an ML model of a dielectric-dependent hybrid + SOC gives the SrHfO3/K0.5Na0.5Ta0.25Nb0.75O3 heterojunction, (001) orientation, at the in-plane lattice constant of BaZr0.25Ge0.75O3 (remark: this method failed a lab check) an Ev(SrHfO3) - Ev(K0.5Na0.5Ta0.25Nb0.75O3) of -0.4 eV. ML-r²SCAN with HSE06's shift gives amorphous Sn45Ag20In35 (remark: a learned potential made the glass; this method failed a lab check) an estimated E_Tauc of 0.8 eV. ML-HSE06 hybrid DFT gives Ca4Cd2As2Se3 in P-3m1 an estimated band-gap energy of 1.6 eV. an ML model of the study of adsorption in HSE06 (starting from r²SCAN's structures) gives a (2-1-11)-oriented Hf6N surface in P-31m a H adsorption energy (HSE06) of -1.4 eV. ML-r²SCAN+rVV10 predicts that a (0001)-oriented RbSmS2 surface in R-3m (from the bulk band edges) (remark: 4f levels left out) has an ionization potential of 2.1 eV. ML-r²SCAN+rVV10 gives amorphous Ta88Nb12 oxide (remark: a learned potential made the glass) a ΔEf of -3.0 eV atom⁻¹. ML-r2SCAN meta-GGA predicts that melt-quenched amorphous Si0.41Zn0.36Ga0.23Ox (remark: a learned potential made the glass) has a static relative permittivity of 8. ML-HSE06 on a learned potential's paths predicts that O diffusion via vacancies in Ba3Ni2O6 in R-3c (ion charge: -2, path: the easiest) has an Em of 0.9 eV. ML-r2SCAN meta-GGA predicts that MgScCrSe4 in Pccm (remark: without LO-TO splitting) has a highest optical phonon frequency at Γ of 317 cm⁻¹. ML-HSE06 + SOC predicts that the InAs0.8125Sb0.1875/In0.9375Ga0.0625As heterojunction, (001) orientation, at the in-plane lattice constant of InP (remark: this method failed a lab check) has an Ev(InAs0.8125Sb0.1875) - Ev(In0.9375Ga0.0625As) of 0.3 eV. ML-r²SCAN+D3 gives melt-quenched amorphous Si–Sb–Te–Se (16 at.% Si, 14 at.% Sb, 66 at.% Te and 4 at.% Se) (remark: a learned potential made the glass) a formation energy E_f of 0.0 eV atom⁻¹. ML-r²SCAN+rVV10 gives a neutral Br-site vacancy (V_Br) in HBrO3 in P212121 (Br-rich regime) a formation enthalpy of 1.9 eV. ML-r2SCAN meta-GGA gives K3Hf2F14 in P-1 a CBM effective mass of 32 m_0. ML-r²SCAN+rVV10 predicts that CH3Cl3Te in P21/c has a CBM effective mass of 1.3 m_0. ML-r2SCAN meta-GGA gives a (101)-oriented ZrFe4B4 surface in P42/nmc a WF of 4.2 eV. ML-DFT (PBEsol) predicts that a (110)-oriented Mg2Ir6B surface in Cmm2 has a WF of 4.6 eV. ML-r²SCAN on a learned potential's paths gives S diffusion via vacancies in Mg6SbS4 in Cmcm (path: the easiest) an Em of 1.8 eV. ML-r²SCAN+rVV10 predicts that Ce2IBrN2 in P1 has an estimated band-gap energy of 1.2 eV. ML-r2SCAN meta-GGA predicts that Si3P4H3N9 in P31c has a r2SCAN-calculated ε_inf of 3.6. ML-r2SCAN meta-GGA predicts that SiO2/HfO2 (amorphous, oxide dipole layer with Rb/La = 75/25) (remark: a learned potential made the glass; this method failed a lab check; the HfO2 is largely crystalline) has a ΔVth of -1.81 V. ML-DFT-LDA predicts that the (211) surface of Rh7Al in Fm-3m has a WF of 5.0 eV. ML-r2SCAN meta-GGA gives SiO2/HfO2 (amorphous, oxide dipole layer with Sn/B = 75/25) (remark: a learned potential made the glass; this method failed a lab check; the HfO2 is largely crystalline) a ΔVth of -0.04 V. ML-r²SCAN+rVV10 with HSE06 band edges gives 1L-TiS3 on a TaSe2 electrode (remark: this method failed a lab check) an electron barrier height of 0.8 eV. ML-r²SCAN with HSE06 band edges gives a Si-on-Sb substitution (Si_Sb) in LiSbF6 in R-3 (remark: further charges may be stable) an acceptor ionization energy (0/−1) of 3.9 eV.